Estimated by a model fitted to DFT

{"compound": "beta-Ga2O3", "space_group": "C2/m", "system": "C on Ga's site next to Sn on Ga's site", "method": "estimated HSE", "remark": "shallow levels aren't counted", "(2+/0) defect level above the top of the valence band [eV]": 3.82}
{"compound": "HfZrO4", "space_group": "Pc", "system": "Cu on Zr's site next to Y on Hf's site, an ordered alloy", "method": "ML-estimated HSE", "remark": "shallow levels aren't counted", "(3−/4−) defect level above the top of the valence band [eV]": 3.26}
{"compound": "monoclinic ZrO₂", "system": "defect pair of substitutional tantalum on the zirconium site and an interstitial nitrogen atom (Ta_{Zr}–Nᵢ)", "method": "ML-predicted HSE", "remark": "shallow levels aren't counted", "(5+/4+) defect level above the top of the valence band [eV]": 0.11}
{"compound": "rutile SnO2", "space_group": "P42/mnm", "system": "W on Sn's site next to interstitial F", "method": "surrogate HSE", "remark": "shallow levels aren't counted", "(2+/+) defect level above the top of the valence band [eV]": 0.12}
{"compound": "corundum (Al₂O₃)", "system": "defect pair of substitutional lanthanum on the aluminum site and substitutional selenium on the oxygen site (La_{Al}–Se_{O})", "method": "estimated HSE", "remark": "shallow levels aren't counted", "(2+/+) defect level above the top of the valence band [eV]": 1.78}
{"compound": "ferroelectric orthorhombic HfO₂", "system": "defect pair of substitutional carbon on the oxygen site and an interstitial iron atom (C_{O}–Feᵢ)", "method": "surrogate HSE", "remark": "shallow levels aren't counted", "(0/−) defect level above the top of the valence band [eV]": 3.71}
{"compound": "rutile TiO₂", "system": "defect pair of substitutional tantalum on the titanium site and an interstitial hydrogen atom (Ta_{Ti}–Hᵢ)", "method": "ML-HSE", "remark": "shallow levels aren't counted", "(2+/0) defect level above the top of the valence band [eV]": 3.11}
{"compound": "zircon (ZrSiO₄)", "system": "defect pair of substitutional boron on the zirconium site and substitutional beryllium on the silicon site (B_{Zr}–Be_{Si})", "method": "ML-HSE", "remark": "shallow levels aren't counted", "(−/2−) defect level above the top of the valence band [eV]": 2.18}
{"compound": "sinoite (Si₂N₂O)", "system": "defect pair of substitutional boron on the silicon site and substitutional selenium on the oxygen site (B_{Si}–Se_{O})", "method": "ML-HSE", "remark": "shallow levels aren't counted", "(2+/+) defect level above the top of the valence band [eV]": 0.54}
{"compound": "beta-Si3N4", "space_group": "P63/m", "system": "B on Si's site next to interstitial Cr", "method": "ML-predicted HSE", "remark": "shallow levels aren't counted", "(0/−) defect level above the top of the valence band [eV]": 4.34}
{"compound": "Si", "system": "defect pair of aluminum on a lattice site and gallium on a lattice site (Al_{Si}–Ga_{Si})", "method": "estimated HSE", "remark": "shallow levels aren't counted", "(0/−) defect level above the top of the valence band [eV]": 0.41}
{"compound": "zinc-blende ZnS", "system": "defect pair of substitutional tungsten on the zinc site and an interstitial nickel atom (W_{Zn}–Niᵢ)", "method": "estimated HSE", "remark": "shallow levels aren't counted", "(3+/2+) defect level above the top of the valence band [eV]": 0.34}
{"compound": "ZnO", "system": "defect pair of substitutional beryllium on the zinc site and substitutional tin on the zinc site (Be_{Zn}–Sn_{Zn})", "method": "estimated HSE", "remark": "shallow levels aren't counted", "(+/0) defect level above the top of the valence band [eV]": 2.51}
{"compound": "C-type Sc₂O₃", "system": "defect pair of substitutional indium on the scandium site and substitutional titanium on the scandium site (In_{Sc}–Ti_{Sc})", "method": "surrogate HSE", "remark": "shallow levels aren't counted", "(2+/+) defect level above the top of the valence band [eV]": 0.02}
{"compound": "tetragonal SrTiO₃", "system": "defect pair of substitutional calcium on the titanium site and substitutional yttrium on the titanium site (Ca_{Ti}–Y_{Ti})", "method": "surrogate HSE", "remark": "shallow levels aren't counted", "(0/−) defect level above the top of the valence band [eV]": 0.48}
{"compound": "rhombohedral LaAlO₃", "system": "defect pair of substitutional carbon on the oxygen site and an interstitial nickel atom (C_{O}–Niᵢ)", "method": "ML-estimated HSE", "remark": "shallow levels aren't counted", "(5+/4+) defect level above the top of the valence band [eV]": 1.99}
{"compound": "zinc-blende ZnSe", "space_group": "F-43m", "system": "Ni on Zn's site next to a vacancy of Zn", "method": "ML-HSE", "remark": "shallow levels aren't counted", "(+/0) defect level above the top of the valence band [eV]": 0.07}
{"compound": "diamond (C)", "system": "defect pair of beryllium on a lattice site and indium on a lattice site (Be_{C}–In_{C})", "method": "estimated HSE", "remark": "shallow levels aren't counted", "(0/−) defect level above the top of the valence band [eV]": 2.3}
{"compound": "zinc-blende InP", "space_group": "F-43m", "system": "Be on In's site next to C on P's site", "method": "estimated HSE", "remark": "shallow levels aren't counted", "(2+/+) defect level above the top of the valence band [eV]": 0.24}
{"compound": "c-BAs", "system": "complex formed by Cl substituting for As and Br substituting for As", "method": "estimated HSE", "remark": "shallow levels aren't counted", "(+/0) defect level above the top of the valence band [eV]": 1.31}
{"compound": "A-La₂O₃", "system": "defect pair of substitutional fluorine on the oxygen site and substitutional indium on the lanthanum site (F_{O}–In_{La})", "method": "surrogate HSE", "remark": "shallow levels aren't counted", "(+/−) defect level above the top of the valence band [eV]": 4.49}
{"compound": "2H-WS₂", "space_group": "No. 194", "system": "defect pair of substitutional antimony on the tungsten site and an interstitial fluorine atom (Sb_{W}–Fᵢ)", "method": "ML-estimated HSE", "remark": "shallow levels aren't counted", "(−/2−) defect level above the top of the valence band [eV]": 0.28}
{"compound": "α-quartz GeO2", "space_group": "P3121", "system": "Ag on Ge's site next to Ga on Ge's site", "method": "surrogate HSE", "remark": "shallow levels aren't counted", "(2−/3−) defect level above the top of the valence band [eV]": 3.92}
{"compound": "2H-MoS₂", "system": "defect pair of substitutional oxygen on the sulfur site and substitutional phosphorus on the molybdenum site (O_{S}–P_{Mo})", "method": "ML-HSE", "remark": "shallow levels aren't counted", "(0/−) defect level above the top of the valence band [eV]": 0.24}